Within ML-r2SCAN+rVV10, glassy hafnium silicon oxynitride (Si/(Hf+Si) = 0.08, N/(N+O) = 0.88) (remark: a learned potential made the glass) is found to have a formation energy of -1.95 eV/atom.